1L-PbI2 contacted by vanadium disulfide was studied in ML-r2SCAN+rVV10, where its unrelaxed work of separation equals 0.21 J/m².
the In0.0625Al0.625Ga0.3125N–Zn0.8125Mg0.1875O heterointerface on a (10−10) AlN substrate was studied in ML-HSE06 + SOC (remark: this method failed a lab check), where its hole barrier from the first layer into the second equals -0.34 eV.